A fitted model's guesses for known or invented materials:

Within ML-r²SCAN+rVV10, scandium (10-10)/1L-SnS is found to have an unrelaxed separation energy per unit area of 4.75 J/m^2.